ML-r²SCAN gives orthorhombic Pt5CoIr2 in Pbam, #55 a Drude plasma frequency of 4.20 eV. ML-r²SCAN+rVV10 predicts that rhombohedral SnAuGeP in R3m, #160 has a Drude plasma frequency of 4.64 eV. ML-r²SCAN predicts that monoclinic TaZnSiW in P2/m, #10 has a Drude plasma frequency of 4.27 eV. ML-r²SCAN predicts that rhombohedral Fe4CuS2 in R-3m, #166 has a Drude plasma frequency of 2.81 eV. ML-r²SCAN gives rhombohedral Fe3Si2Ir6 in R3m, #160 a Drude plasma frequency of 3.02 eV. ML-r²SCAN predicts that cubic RuSr3 in Pm-3m, #221 has a Drude plasma frequency of 2.80 eV. ML-r²SCAN gives orthorhombic Zn6Ti5Au in Immm, #71 a Drude plasma frequency of 2.56 eV. ML-r²SCAN+rVV10 predicts that triclinic VBiZn in P-1, #2 has a Drude plasma frequency of 2.82 eV. ML-r²SCAN, from the Fermi surface gives tetragonal GaRh2Si in P4/nmm, #129 an average Drude plasma frequency of 5.20 eV. ML-r²SCAN gives MnFeCoGa in Pmmm a Drude plasma frequency of 4.26 eV. ML-r²SCAN+rVV10, from the Fermi surface gives orthorhombic Ni3CoTa4Te15S5 in Ima2, #46 an average Drude plasma frequency of 1.32 eV. ML-r²SCAN gives tetragonal Rh2CoTc in P4/mmm, #123 a Drude plasma frequency of 5.30 eV. ML-r²SCAN predicts that Pr4Mn3FeAs7 in P4/mmm has a Drude plasma frequency of 2.54 eV. ML-r²SCAN predicts that ScCr4FeNi12 in C2/m has a Drude plasma frequency of 1.97 eV. ML-r²SCAN gives La2Pt4In3 in Pnma a Drude plasma frequency of 2.71 eV. ML-r²SCAN gives tetragonal Au2La3 in P4/mbm, #127 a Drude plasma frequency of 2.63 eV. ML-r²SCAN predicts that trigonal Au2PdNiSc in P3m1, #156 has a Drude plasma frequency of 4.31 eV. ML-r²SCAN gives orthorhombic AlSc2Ge2 in Immm, #71 a Drude plasma frequency of 4.19 eV. ML-r²SCAN predicts that tetragonal PtNi3Y2Si4 in P-4m2, #115 has a Drude plasma frequency of 4.81 eV. ML-r²SCAN+rVV10 gives cubic GaTl3Sb4 in I-43m, #217 a Drude plasma frequency of 1.50 eV. ML-r²SCAN gives Y2IrB10 in Pbam a Drude plasma frequency of 3.30 eV. ML-r²SCAN+rVV10 predicts that CaAlN in C2/m has a Drude plasma frequency of 2.84 eV. ML-r²SCAN gives tetragonal Ga3Ca5 in P4/mmm, #123 a Drude plasma frequency of 3.63 eV. ML-r²SCAN predicts that monoclinic Zn3Pd2Ca2 in C2/m, #12 has a Drude plasma frequency of 4.96 eV. ML-r²SCAN predicts that orthorhombic NiHoSi in Pnma, #62 has a Drude plasma frequency of 3.53 eV. ML-r²SCAN predicts that trigonal Sn2Au2LaY in P-3m1, #164 has a Drude plasma frequency of 2.12 eV. ML-r²SCAN predicts that tetragonal PdTa4 in I4/mmm, #139 has a Drude plasma frequency of 5.32 eV. ML-r²SCAN predicts that tetragonal Al4AuFe3 in P4/mmm, #123 has a Drude plasma frequency of 3.29 eV. ML-r²SCAN predicts that Pt3H2 in R-3c has a Drude plasma frequency of 5.96 eV. ML-r²SCAN gives hexagonal Zn3Ni2Pd in P6/mmm, #191 a Drude plasma frequency of 5.51 eV. ML-r²SCAN gives monoclinic Au2CuIn2Zn in P2/c, #13 a Drude plasma frequency of 6.70 eV. ML-r²SCAN predicts that orthorhombic Mg3Y in Cmcm, #63 has a Drude plasma frequency of 3.88 eV.